These calculated values have been blurred a little, so none is exact.

Entry for antifluorite sodium telluride (111) grown on rhombohedral gallium oxide (0001): approximate r2SCAN+rVV10 with HSE06 band edges conduction band offset of Na<sub>2</sub>Te with respect to Ga<sub>2</sub>O<sub>3</sub> = -1.12 eV.
The short answer is that the approximate HSE06 3D migration barrier for chlorine interstitial migration in MgO (Fm-3m, cubic, rock-salt, +1 charge state) is about 1.99 eV.
Entry for Fm-3m PbS(111) on R-3m YOF(0001): approximate r2SCAN+rVV10 with HSE06 band edges valence band offset of PbS with respect to YOF = about 3.02 eV.
The entry for Al- or Ga-site Si at the Al<sub>0.5</sub>Ga<sub>0.5</sub>As-on-GaAs(001) interface (2D concentration of 0.78×10¹⁴ atoms per cm²) records the approximate r²SCAN energy to transfer the dopant from the GaAs interior to the interface as 0.0 eV.
Applied to Fm-3m ThGe(100) on C2/m TaAs2(10-1), approximate r2SCAN+rVV10 gives the work of separation as 1.21 J m⁻².
The approximate HSE06 prediction for the barrier to migration in the [0 0 1] direction of In migration by the interstitial mechanism in HfSiO4 (I41/amd, zircon-type, charge +3) is 0.70 eV.
Turning to the GaAsSb (6.25% Sb)/Zn<sub>0.25</sub>Cd<sub>0.75</sub>S<sub>0.8125</sub>Se<sub>0.1875</sub> heterojunction on a (110) Ge substrate (remark: this method failed a lab check: barrier for electrons), the approximate HSE06 with spin–orbit coupling conduction band offset of Zn<sub>0.25</sub>Cd<sub>0.75</sub>S<sub>0.8125</sub>Se<sub>0.1875</sub> with respect to GaAs<sub>0.9375</sub>Sb<sub>0.0625</sub> amounts to -0.3 eV.
Here the segregation energy at the most favourable site for the W host with Si solute at T = 900 K is given by approximate r²SCAN as -2.17 eV.
With the approximate HSE06 functional, the charge-state transition level (+/0) referenced to the VBM for B on N's site next to C on N's site in h-BN (P63/mmc) works out to 2.3 eV.
[approximate r2SCAN (Ansatz, unrelaxed)] The electron barrier height shift for the gallium dopant replacing silicon at site 2 of plane 2, next to 1 Ti, 2 Ge and 2 Si atoms, at the interface between Si<sub>0.5</sub>Ge<sub>0.5</sub> and amorphous Ti<sub>0.50</sub>(Si,Ge)0.50 (sample 2) is 0.22 eV.
Entry for a tetragonal tungsten disilicide (001) contact to pyroxene-type BiGaO<sub>3</sub>(100) (remark: this method failed a lab check: a barrier's change between two metals on one substrate): approximate r2SCAN+rVV10 with HSE06 band edges p-type SBH = 3.0 eV.
Within approximate HSE06, the charge-state transition level (2+/+) under the CBM for a defect pair of a nitrogen dopant on an oxygen site and an indium vacancy defect (NO–VIn) in InGaZnO<sub>4</sub> (P2/m, monoclinic, alloy in an ordered configuration) (remark: N_O–v_In(+2) may not be converged) comes to 1.11 eV.
Method: approximate r2SCAN with hybrid band edges; property: valence band offset (hole barrier); structure: the a-Si<sub>0.9</sub>Ga<sub>0.1</sub>O<sub>1.42</sub>N<sub>0.35</sub>/silicon interface (remark: a learned potential made the glass; this method failed its lab check); value: 3.60 eV.
With the approximate r²SCAN functional, the 3D migration barrier for ruthenium interstitial migration in InP (F-43m, cubic, zinc-blende, +1 charge state, unpaired electrons: 3) (remark: The search reached its limit of time before it had tried every likely hop, so a lower path is likelier than usual) works out to 0.64 eV.
Within approximate r2SCAN with HSE06 band edges, the p-type SBH for the YRh<sub>5</sub>/N-terminated diamond(001) contact (remark: this method failed its lab check) comes to 2.40 eV.
This section concerns F as an interstitial at the interface of Al0.25Ga0.75As on GaAs(001) (1.56×10¹⁴ per cm²), whose E<sub>rel</sub> of an interstitial in the Al<sub>0.25</sub>Ga<sub>0.75</sub>As interior vs. the main interface site in approximate HSE06 is -0.02 eV.
According to approximate r²SCAN, the vacancy formation energy for Vac<sub>Cu</sub>-mediated Ti<sub>Cu</sub> diffusion in Cu (Fm-3m, cubic, fcc) equals about 1.70 eV.
